None of the values below was calculated or measured; each is a machine-learned estimate of what the named method would yield. Some random noise has been added.

In this work, the relaxed separation work for the Ir(111)/HfO2(101) (tetragonal zirconia structure) interface with Mn at 2.2 atoms per nm² (remark: this method failed a lab check: a work of adhesion's change between two substrates) at the ML-r2SCAN+rVV10 level is about 1.4 J/m².
Next is aluminium diboride-type ScB2(10-11) covered first with 1/3 ML of Mg and then with Cu(001) (remark: this method has passed no lab check, and failed one on pairs that react), where ML-r2SCAN+rVV10 puts the work of separation at about 3.0 J/m².
Here the relaxed film-substrate work of separation for a film of Sb(0001) on ilmenite-type MgTiO3(10-14) with C at a dose of 8.0e14 cm^-2 at the interface (remark: not checked against measurements) is given by ML-r2SCAN as 0.5 J/m2.
The ML-r2SCAN prediction for the interfacial work of separation (both surfaces relaxed, impurity retained by the one that binds it more strongly) of the Ni(111)/Pt-ended delafossite-type PtCoO2(0001) interface with a sheet density of 1.5e15 C atoms per cm² (remark: not checked against measurements) is 4.4 J/m2.
With the ML-r2SCAN+rVV10 functional, the work of separation (relaxed, with the impurity staying on whichever surface gives the lower energy) for the TiAl(101)/Hf-ended orthorhombic perovskite-type SrHfO3(101) interface with 6.8 atoms/nm² of Zr (remark: this method failed a lab check: a work of adhesion's change between two substrates) works out to about 2.3 J/m2.
For the Zn(0001)/rutile-type SiO2(100) stack with 10.8 atoms of S per square nanometre between the layers (remark: this method failed a lab check: a work of adhesion's change between two substrates), ML-r2SCAN+rVV10 gives the relaxed interfacial work of separation as 0.09 J/m².
Based on ML-r2SCAN+rVV10, the separation energy per unit area (after relaxation, impurity kept on the side that minimizes the energy) for Rh(001) in contact with Ga2O3(100) (β-gallia structure) across an interface containing 1/4 ML of H (remark: this method failed a lab check: a work of adhesion's change between two substrates) is estimated at about 1.12 J/m2.
For Bi(0001) on Al-ended Nb2AlC(0001) (211 MAX structure) with 2.4 atoms of H per square nanometre trapped beneath the film (remark: this method has passed no lab check, and failed one on pairs that react), ML-r2SCAN+rVV10 gives the relaxed separation energy per unit area as about 1.06 J/m².
In this work, the relaxed separation work for wurtzite-type GaN(10-10) covered first with 1.0e15 O atoms per square centimetre and then with Sn(100) (remark: this method failed its lab check) at the ML-r2SCAN+rVV10 level is 1.8 J/m2.
The ML-r2SCAN+rVV10 result for the film-substrate work of separation (including relaxation, with the impurity remaining on the surface where it is more stable) of Si2N2O(010) (sinoite structure) covered first with C at 1.11 monolayer coverage and then with In(101) (remark: this method failed its lab check) is 1.28 J/m2.
The ML-r2SCAN+rVV10 prediction for the relaxed work of separation of Pt(001) on ZrO2(001) (tetragonal zirconia structure) with an amount of Mg equivalent to 1 ML where the two meet (remark: this method failed a lab check: a work of adhesion's change between two substrates) is about 1.80 J/m2.
